Rough figures, taken from calculations and perturbed at random.

For interstitial N (N_i) diffusion in La2O3 (P-3m1, hexagonal, +3 charge state), the migration barrier (within the (0 0 1) plane) expected from approximate r2SCAN is 0.48 eV.
The migration barrier (along [0 1 0]) that approximate HSE06 assigns to interstitial Co (Co_i) diffusion in Al2O3 (C2/m, θ-phase, neutral, unpaired electrons: 1) is 0.2 eV.
Approximate HSE06 migration barrier (in all three dimensions) for interstitial Ag (Ag_i) diffusion in CaF2 (Fm-3m, fluorite-type, +1 charge state) (remark: r2SCAN's barrier changed by -0.33 eV from the smaller supercell to the larger, so it may not be converged in the cell's size): 2.01 eV.
Result for interstitial In (In_i) diffusion in AlAs (F-43m, zinc-blende, +1 charge state), approximate r2SCAN level, migration barrier (in all three dimensions): about 1.10 eV.
The migration barrier (at least along [0 1 1]) for vacancy-assisted diffusion of substitutional Mn on Co sites in CoSi2 (Fm-3m, fluorite-type) (remark: The search reached its limit of time before it had tried every likely hop, so a lower path is likelier than usual), according to approximate r2SCAN, is about 2.4 eV.
For interstitial Zn (Zn_i) diffusion in AlN (P63mc, wurtzite, +2 charge state), we find the approximate HSE06 migration barrier (within the (0 0 1) plane) to be about 0.64 eV.
